Estimates from a network trained on simulations for real and hypothetical materials (not simulated directly):

With ML-r2SCAN+rVV10 with HSE06 band edges, we obtain for Pd(111) on ScPO4(100) (zircon structure) an n-type Schottky barrier height of 2.67 eV.
With ML-r²SCAN, we obtain for NbVGa (Imma) a plasma energy ħω_p of 3.26 eV.
Calculations on amorphous LaSiCaOx (La:Si:Ca = 39:35:26) with ML-HSE06 (remark: a learned potential made the glass) yield an estimated electronic gap counting tail states of 5.38 eV.
With ML-DD-RSH-CAM, we obtain for N at the Se position (N_Se) in ordered SnSe0.5S0.5 (#26) (remark: further charges may be stable) a transition level ε(0/-1) measured from the VBM of 0.04 eV.
With ML-r²SCAN, we obtain for Sr3Ce2ThBe2P8 (C2/m) an E_form of -1.23 eV atom⁻¹.
With ML-r2SCAN+rVV10, we obtain for amorphous hafnium silicon tin oxide (Hf0.55Si0.25Sn0.2O2) (remark: a learned potential made the glass) a mass density (ρ) of 6.98 g/cm^3.
With ML-r²SCAN, we obtain for VPt3 on Ga2AsP(001) an interfacial energy of 0.50 J m-2.
With ML-r2SCAN+rVV10, we obtain for amorphous P–Te–Se (17 at.% P, 22 at.% Te and 61 at.% Se) (remark: a learned potential made the glass) a mass density (ρ) of 4.39 g/cm^3.
Calculations on O vacancy in Lu3YO6 (R-3) with ML-HSE06 (remark: further charges may be stable) yield a transition level ε(+1/0) measured from the VBM of 3.98 eV.
With ML-r2SCAN+rVV10, we obtain for amorphous Si79N21 oxide (remark: a learned potential made the glass) a formation energy of -2.71 eV atom⁻¹.
With ML-RPBE, we obtain for the (130) facet of Hf3BeIn (#63) a DFT-RPBE adsorption energy E_ads of S of -3.29 eV.
Calculations on the crystalline Nb3YN4/ZrO2 interface with ML-r²SCAN (remark: a learned potential made the glass) yield an ideal work of separation with unrelaxed surfaces of 2.32 J m-2.